## trigonal gallium antimonate (P3₁21, #152), silicon substitutional on gallium
ML-HSE results
remark: further charges may be stable
charge-state transition level (+1/0) referenced to the VBM: 4.04 eV

## tetragonal In₃GaP₄ (I4̄2m, #121), phosphorus self-interstitial
ML-HSE results
remark: further charges may be stable
charge-state transition level (+1/0) referenced to the VBM: 1.00 eV

## monoclinic scandium niobate (P2/c, #13), manganese substitutional on niobium
ML-DD-RSH-CAM results
remark: further charges may be stable
charge-state transition level (+1/0) referenced to the VBM: 0.86 eV

## tetragonal cadmium tin phosphide (I4̄2d, #122), lithium substitutional on cadmium
ML-HSE results
remark: further charges may be stable
charge-state transition level (+1/0) referenced to the VBM: 0.02 eV